KTa0.5Sb0.5O3/PbHf0.25Ge0.75O3 on KTaO3(001) | an ML model of a dielectric-dependent hybrid+SOC (remark: this method failed a lab check) | electron barrier from the first layer into the second: -0.9 eV
NaNbO3/K0.5Ag0.5NbO3 heterojunction (substrate: CaZrO3(001)) | an ML model of a dielectric-dependent hybrid+SOC (remark: this method failed a lab check) | electron barrier from the first layer into the second: -0.2 eV
KTa0.75Sb0.25O3/K0.5Ag0.5SbO3 on KTaO3(001) | an ML model of a dielectric-dependent hybrid+SOC (remark: this method failed a lab check) | electron barrier from the first layer into the second: -2.3 eV
LaSc0.5Y0.5O3/Sr0.5Ca0.5Hf0.75Sn0.25O3 on K0.5Ag0.5TaO3(001) | an ML model of a dielectric-dependent hybrid+SOC (remark: this method failed a lab check) | electron barrier from the first layer into the second: -0.5 eV